1. orthorhombic Sr2La2O5 (strontium lanthanum oxide) (Cmce, No. 64): ML-DFT-HSE06 static dielectric constant 30.2
2. In in Ir at 450 K: ML-DFT-r2SCAN free energy of segregation to grain boundaries -0.82 eV
3. rhombohedral HfTiCrSi6 (hafnium titanium chromium silicide) (R-3c, No. 167): ML-DFT-PBEsol phonon-limited resistivity at 300 K 32.5 μΩ cm
4. trigonal Na6MgSe4O16 (P-3m1, No. 164): ML-DFT-r2SCAN electron effective mass 0.57 electron masses
5. hexagonal CaSr3Sb2O9 (P63/mmc, No. 194), nitrogen-for-oxygen substitution: ML-DD-RSH-CAM (remark: further charges may be stable) transition level above valence band (0/-1) 3.49 eV
6. monoclinic Rh2OSCl2 (Pm, No. 6): ML-DFT-HSE06 predicted band gap 2.08 eV
7. KWZn2 (P63/mmc), (20-21) surface: ML-r2SCAN+rVV10 surface energy 0.65 J/m²
8. orthorhombic Ti2GeAl3 (Pmma, No. 51): ML-r2SCAN, quasi-harmonic to first order mean linear thermal expansion at 300 K by r2SCAN 10.7 10⁻⁶/K